Estimates for ideal, clean interfaces

With ML-r2SCAN+rVV10, we obtain for orthorhombic Ag₂SO₄(011) with a cubic NaBr(110) overlayer a work of separation of 1 J m-2.
Calculations on La(111) on Si-ended Mo3Si(110) (A15 structure) with ML-r2SCAN+rVV10 (remark: this method has passed no lab check, and failed one on pairs that react) yield a work of separation of 2.9 J m-2.
Calculations on P63/mmc Hf(0001) on Immm Ti3B4(001) with ML-r2SCAN+rVV10 yield a work of separation of 3.5 J m-2.
Calculations on tetragonal MgH₂(110) with an orthorhombic CaBr₂(010) overlayer with ML-r2SCAN+rVV10 yield a work of separation of 0.6 J m-2.